Surrogate-model predictions

We ran surrogate DFT-HSE06 on a defect pair of boron on the silicon site and fluorine at an interstitial site in 4H-SiC and found that its binding energy of the complex for B_Si (q = -1) + F_i (q = -1) → (B_Si–F_i) (q = -2) (> 0 is attractive) is -0.52 eV.